formula; symmetry; theory; figure of merit ρλ along the optimal transport axis [×10⁻¹⁶ Ω m²]
YCoCu2; I4/mmm; ML-r2SCAN; 18
monoclinic V4CPSe2; P2/m; ML-r2SCAN; 27
Ru5B2; P-6m2; ML-r2SCAN; 7
orthorhombic SnNi2As; Cmcm; ML-r2SCAN; 10
YCuNiSi2; I-4m2; ML-r2SCAN; 9
SrMgIrZn2; P4/mmm; ML-r2SCAN; 16
rhombohedral BaCa2Ag2Al2; R-3m; ML-r2SCAN; 17
monoclinic Sc4Zr2Al3C3; C2/c; ML-r2SCAN; 20
orthorhombic LaZrCo2SiAs; Pnma; ML-r2SCAN; 23
ScHf2Zn; I4/mmm; ML-r2SCAN; 16
triclinic Sr14Sc14InGaSn23; P-1; ML-r2SCAN; 43
tetragonal Sc5Mg2Ni2Cu; P4/mbm; ML-r2SCAN; 14
CuPtZn4; C2/m; ML-r2SCAN; 8
orthorhombic Ho2PdSn6; Cmmm; ML-r2SCAN; 15
orthorhombic Zr2Pt5Si; Pbam; ML-r2SCAN; 24
tetragonal ScNbAl2; P4/mmm; ML-r2SCAN; 12
hexagonal Hf2Fe3Si; P63/mmc; ML-r2SCAN; 18
CoPd3Se8; C2/m; ML-r2SCAN+rVV10; 24
tetragonal YMg4Nb8; I4/mmm; ML-r2SCAN; 12
tetragonal BaIrGe3; P4/nmm; ML-r2SCAN; 17
monoclinic Mo3TcC2; Pc; ML-r2SCAN; 10
monoclinic Ir2Al8Ge; C2/m; ML-r2SCAN; 17
tetragonal Y4Ag4SnS; P4/mmm; ML-r2SCAN; 20
rhombohedral CaMgAu2; R-3m; ML-r2SCAN; 11
tetragonal VMnNi2; P4/mmm; ML-r2SCAN; 13
TaRuFe2; P4/mmm; ML-r2SCAN; 13
Ca3Ni4Pt7; C2/m; ML-r2SCAN; 15
monoclinic Bi5Ta2O12; C2/m; ML-r2SCAN; 55
triclinic MnNb35N18; P1; ML-r2SCAN; 24
orthorhombic MgPdPtAg; Pmmm; ML-r2SCAN; 10
monoclinic Br2Sc3Se6; C2/m; ML-r2SCAN; 26
tetragonal CrYRuCu; P4mm; ML-r2SCAN; 16